To the reader: each result here is what a machine-learned model estimates the named functional would give, not a calculation or measurement. Some random noise has been added.

Surrogate HSE06 puts the complex binding energy (energy cost of separating the pair) for neutral defects for a Sc$_{\mathrm{Si}}$-H$_{\mathrm{Ge}}$ pair in zinc blende SiGe (ordered alloy structure) at about 3.0 eV.
In surrogate HSE06, the pair binding energy (energy cost of separating the pair) for neutral pair from neutral constituents associated with a Be-on-Ge substitution neighboring a Sr-on-Si substitution (Be_Ge–Sr_Si) in zincblende SiGe (ordered arrangement of the alloy atoms) is 1.7 eV.
The predicted binding energy (positive if they attract) (between neutral defects) for a Sr–Ag defect pair (Sr_Si–Ag_Ge) in zinc-blende SiGe (F-43m, ordered mixed crystal), using surrogate HSE06, is 2.0 eV.
In surrogate HSE06, the stepwise interstitial binding energy associated with one Ag atom in an interstitial position bound to a vacancy decorated with four Te on adjacent substitutional sites in α-Ge (remark: all defects neutral) is 1.4 eV.
The value we adopt for the surrogate HSE06 binding energy of the complex (neutral pair from neutral constituents, positive = bound) of the O(Ge)–P(Si) pair in zinc-blende Si0.5Ge0.5 (F-43m, ordered alloy structure) is about 1.1 eV.
For the complex formed by a C substitutional and the Ta interstitial in α-Ge, we find the surrogate HSE06 pair binding energy (neutral pair from neutral constituents, isolated defects minus complex) to be 1.0 eV.
Surrogate HSE06 puts the complex binding energy for neutral defects (energy cost of separating the pair) for a $\mathrm{H_{Ge}}$-$\mathrm{P_{Si}}$ pair in zinc-blende SiGe (F-43m, ordered alloy structure) at 1.3 eV.
